Estimated by a model fitted to DFT

{"formula": "Li(110) on GeO2(101) (rutile structure)", "xc": "estimated r²SCAN+rVV10", "remark": "this method failed a lab check: a work of adhesion's change between two substrates", "work of separation [J m-2]": 3.5}
{"formula": "rhombohedral Sr3P2O8(01-12)/cubic KCl(100)", "xc": "estimated r²SCAN+rVV10", "work of separation [J m-2]": 0.4}
{"formula": "tetragonal WO3(001)/orthorhombic Na2PtO2(001)", "xc": "estimated r²SCAN+rVV10", "work of separation [J m-2]": 0.6}
{"formula": "cubic ScPdSb(110)/tetragonal MgF2(100)", "xc": "estimated r²SCAN+rVV10", "work of separation [J m-2]": 0.6}
{"formula": "TiSi2(010) [Cmcm]/rhombohedral BaTiF6(11-20)", "xc": "estimated r²SCAN+rVV10", "remark": "this method failed a lab check: work of separation", "work of separation [J m-2]": 1}
{"formula": "cubic ScRh3(111)/cubic Co2FeGa(100)", "xc": "estimated r²SCAN+rVV10", "work of separation [J m-2]": 4.3}
{"formula": "cubic FeRh(100)/cubic BaF2(110)", "xc": "estimated r²SCAN+rVV10", "remark": "this method failed a lab check: work of separation", "work of separation [J m-2]": 0.9}
{"formula": "hexagonal Nb4AlC3(0001)/tetragonal MnPt(001)", "xc": "estimated r²SCAN+rVV10", "work of separation [J m-2]": 4.3}
{"formula": "hexagonal Tb(10-10)/cubic SrS(100)", "xc": "estimated r²SCAN+rVV10", "remark": "this method failed a lab check: work of separation", "work of separation [J m-2]": 0.7}
{"formula": "Pb(111)/N-ended Ti3AlN(001) stack", "xc": "estimated r²SCAN+rVV10", "remark": "this method has passed no lab check, and failed one on pairs that react", "work of separation [J m-2]": 1.4}
{"formula": "Pb(001)/V-ended VB2(0001) stack", "xc": "estimated r²SCAN+rVV10", "remark": "this method has passed no lab check, and failed one on pairs that react", "work of separation [J m-2]": 2.7}
{"formula": "hexagonal YB2(11-20)/cubic NdPt2(110)", "xc": "estimated r²SCAN+rVV10", "work of separation [J m-2]": 3.4}